Estimates, from a fitted model

For each compound: ML-estimated thermal conductivity [W/(m K)]; ML-estimated bulk modulus [GPa]
MgZr2F10 | 3.71 69
LiY0.6Sc0.4F4 | 4.16 77
rhombohedral Bi1.8Ge3Sb0.2Te6 (R3m, #160) | 0.65 38
Cd0.1Mn0.9Te | 1.61 37
Zr0.43Ti0.57CoMn | 10.3 150
KIn5Se8 | 1.03 25
RbBi0.3Lu0.7F4 | 0.91 47
Rb2SeCuS | 0.83 23
Tm2SnS4 | 1.25 62
SrCa2Zn4Fe2P6 | 2.24 67
Gd3NbO7 | 0.99 130
Ru0.66Au0.34 | 46.5 240
Li3Nd2NCl6 | 0.97 39
BaSr2GaClO4 | 1.92 79
monoclinic SrMg(SiO3)2 (C2/c, #15) | 4.42 100
KLi4Sb3Se7 | 0.76 24
C4HO3FCl2 | 1.83 7.9
BiORbSe | 0.72 35
AuBiSI2 | 0.388 26
Cd0.9Hg0.1Te | 1.60 41
Rb3TaO4 | 1.17 36
AgAlHgTe4Zn | 0.82 43
K2In5HS9 | 1.21 26
monoclinic Cu3SnAs7 (P21/m, #11) | 2.29 68
KAl2AgS4 | 1.06 35
AlGa2Sb3 | 13.4 57
orthorhombic SnF1.2Br0.8 (Pnma, #62) | 0.96 22
CsVBi2O7 | 1.11 49
Ag0.4Cu0.55In0.95Te2Ti0.05 | 1.39 39
CuKTe2 | 11.5 26
KBaF3 | 2.42 40
lanthanum gallium garnet | 4.62 140